# Values estimated by a neural network for real and hypothetical materials (not first-principles results)

When rubidium orthoarsenate (Rb3AsO4) (Pnma) is calculated with ML-HSE06 hybrid DFT, the predicted band gap is 5.2 eV.

When a (110) slab of Ge4Mo4Rh6Zr3 (P422) is calculated with ML-DFT-LDA, the work function is 4.3 eV.